Estimates, from a fitted model

Columns: ML-estimated work function φ [eV]; ML-estimated linear coefficient of thermal expansion [10⁻⁶/K]; ML-estimated total thermal conductivity [W m⁻¹ K⁻¹]; ML-estimated volume per atom V₀ [Å³]
La₃ZrP₃Se₂S₁₂: 5.11 12 1.05 24.2
Zn₁.₆₅Sn₀.₃₅N₂: 4.64 7.8 11.6 11.80
La₀.₁₃Sr₀.₈₇O₆: 5.20 26 1.06 15.30
AsPbS3: 5.05 18 0.78 23.8
Ag₀.₅Ge₀.₅: 4.47 19 29.5 18.53
Ca3EuMnWO9: 3.88 10 2.06 12.47
GaN0.8Sb0.2: 4.67 5.6 15.4 14.25
K₃TmBr₆: 4.09 35 0.83 35.4